Surrogate-model predictions

Ba substituting for Hf paired with P in place of one Hf atom in monoclinic HfO2 was studied in surrogate HSE06, where its binding energy of the pair in charge state +2 equals 1.38 eV.

Within estimated HSE06, a La_Al substitution beside chlorine in place of one oxygen atom in θ-Al2O3 in C2/m is found to have a binding energy in the neutral charge state of 0.65 eV.

Within ML-HSE06, the C vacancy beside P in place of one Si atom in 4H-SiC is found to have a binding energy, neutral complex from neutral partners of 2.41 eV.

Within ML-HSE06, Ca substituting for Si next to Nb replacing a Si atom in quartz (SiO2) in P3221 is found to have a binding energy (positive if they attract) (Ca_Si(-2) + Nb_Si(-1) → Ca_Si–Nb_Si(-3)) of -1.09 eV.

Within ML-predicted HSE06, the first-neighbour pair formed by Ti occupying one Zr site and the O_Zr substitutional defect in monoclinic ZrO2 in P21/c is found to have a binding energy when E_F lies at mid-gap of 0.45 eV.

Within ML-HSE06, B on Si's site next to Ta on Si's site in β-Si3N4 is found to have a binding energy, neutral complex from neutral partners of 3.92 eV.

A complex of a single Zr vacancy and the Cu_Zr substitutional defect at nearest-neighbour separation in Hf0.5Zr0.5O2 in hafnia's polar orthorhombic form, with Hf and Zr in alternate (001) planes was studied in ML-estimated HSE06, where its Fermi-level-dependent binding energy at the host's own trapped hole's level equals 0.97 eV.